Estimates, from a fitted model

Columns: ML-estimated transverse sound velocity [km/s]; ML-estimated bulk modulus K [GPa]; ML-estimated Debye temperature [K]; ML-estimated formation enthalpy [eV/atom]; ML-estimated heat conductivity [W m⁻¹ K⁻¹]
As2Ba0.3Eu0.7Fe1.96 | 2.40 56 270 -0.66 2.18
Ca3Al2P4 [C2/c, No. 15] | 3.89 61 410 -1.2 3.28
SrI0.6Cl1.4 | 1.91 32.7 200 -2.6 0.94
F | 1.38 4.01 160 -0.22 2.33
Co2MnSn0.17Sb0.83 | 2.82 158 360 -0.18 29.5
Ho2Te [Fd-3m, No. 227] | 1.92 62 200 -1.1 6.4
Ag0.94Au0.06CrSe2 | 1.78 59 170 -0.52 0.492
Cu5Si3 | 3.01 129 420 -0.06 58
Fe2.88Cu0.1O4 | 3.65 188 540 -1.7 7.8
Yb9Mg4Bi9 [Pbam, No. 55] | 1.67 42.7 160 -0.8 1.12
Mg3Au2 | 1.78 71 230 -0.47 66
Mg1.9Zn0.1Si0.49Sn0.5Sb0.01 | 3.52 48.5 410 -0.24 2.66
LuNiSb0.99Bi0.01 | 2.55 106 310 -0.9 4.10
LaCl2.75Br0.25 | 2.00 37.5 230 -2.8 1.12
SrCuGa | 2.05 48.5 240 -0.32 24.9
KSb12Ru4 | 2.46 94 260 -0.25 2.36
ScH3 [R-3, No. 148] | 4.80 82 700 -0.53 12.2
ZnGeSb2 [I-42d] | 2.32 57 260 -0.08 7.1
LuNi0.78Co0.22Sb | 2.55 103 300 -0.9 2.57
Zr1.12Ir0.98Sb0.81Bi0.09 | 2.51 160 290 -1.0 6.7
Hf2HN | 2.91 184 380 -1.2 32.5
RhTiCo2Sb2 | 2.63 145 320 -0.45 4.08
Ti2InCo2Sb | 2.89 128 340 -0.44 4.51
SmCr0.96Rh0.04Sb | 2.24 75 250 -0.72 2.25
Ca2CH2O5 | 3.11 54 430 -2.3 2.67
CeB | 2.71 76 310 -0.49 17.3
CaAsP | 2.94 48.9 340 -0.8 2.16
Mn2Si0.79Sn0.2Sb0.008As0.002 | 3.33 117 440 -0.26 6.3
Hf1.7Mn0.3SnC | 2.65 153 300 -0.71 17.7
ZrFeW | 2.51 185 320 -0.15 15.4
Fe2.23As0.75Sn0.77N0.25 | 2.55 131 300 -0.13 3.93
V2TeC | 2.97 128 350 -0.44 13.6